Formula; Space group; Method; E_coh per atom [eV/atom]
Sc3PtPd; P21/m; ML-r2SCAN; 5.3